Every entry in this file is a machine-learned estimate of what the listed functional would return, not a calculated or measured result. Some random noise has been added.

Using ML-predicted r²SCAN, we find that the segregation energy (negative when the best interface site is more stable than a site inside the semiconductor) for Hf2Ni on Si(001) with the Cr interstitial at the interface (remark: an idealized interface) is -3.2 eV.
For the interfacial segregation energy (energy at the preferred interface site, taking the semiconductor interior as zero) of Bi at a site normally held by Ge placed at the HfSi2-on-Ge(110) interface (remark: an idealized interface), ML-predicted r²SCAN yields -1.5 eV.
For a system consisting of the Ni interstitial at the interface of Li on Si(111) (remark: an idealized interface), the ML-predicted r²SCAN segregation energy (energy change on moving the dopant from inside the semiconductor to its most stable interface site) is -0.6 eV.
ML-predicted r²SCAN | substitutional Zn on the Si site at an interface site in the Co/Si(001) stack (remark: an idealized interface) | interfacial segregation energy (energy at the preferred interface site, taking the semiconductor interior as zero) | about -2.5 eV
The ML-predicted r²SCAN segregation energy (minimum dopant energy over interface sites minus its energy within the semiconductor) for the Zr interstitial sitting between the ZrVSi film and the Si(110) surface (remark: an idealized interface) is -2.05 eV.
For the a-CaO/Si(001) heterointerface hosting one Cl atom in an interstitial position (remark: an idealized interface; a learned potential made the glass), ML-predicted r²SCAN gives the minimum segregation energy (interface minus semiconductor interior, at the most favourable site) as -6.76 eV.
